# Properties predicted by machine learning for known or invented materials

ordered Ga0.875In0.125P [F-43m] / ML-DFT-r2SCAN / static dielectric constant 11.6
Ba4TeSe2S [Imma] / ML-r2SCAN and r2SCAN+rVV10 / static dielectric constant 12.7
MnPtO4 (manganese platinum oxide) [I41md] / ML-DFT-HSE06 / static dielectric constant 16.1
Ba2Ca(AlO3)2 [C2/m] / ML-DFT-r2SCAN / static dielectric constant 13.0
C7H7Cl2NO2S [P-1] / ML-DFT-r2SCAN / static dielectric constant 3.95
Ba2Fe2OSe2F2 [I4/mmm] / ML-r2SCAN and HSE06 / static dielectric constant 14.9
GeSeS [P3m1] / ML-r2SCAN and r2SCAN+rVV10 / static dielectric constant 17.2
Zr4Mo7TeO32 [P1] / ML-r2SCAN and r2SCAN+rVV10 / static dielectric constant 13.4
MgPdTe2O6 [Cmmm] / ML-DFT-r2SCAN / static dielectric constant 11.9
Ac6La2Ho4In3Sb3O18 [C2/m] / ML-PBE0 / static dielectric constant 24.3
TbBiO2Cl2 [P4mm] / ML-r2SCANh / static dielectric constant 25.0
Ca2SrWO6 (calcium strontium tungsten oxide) [P21/c] / ML-r2SCAN+U, with HSE06's ε∞ / static dielectric constant 24.5